Within ML-r²SCAN with spin–orbit coupling, C14H12INO [Pc] is found to have a spin splitting ΔE_VB of 2.91 meV.

Within ML-r²SCAN, Sr2Pd4Ge3Sb [P-4m2] is found to have an elastic stiffness C12 of 53 GPa.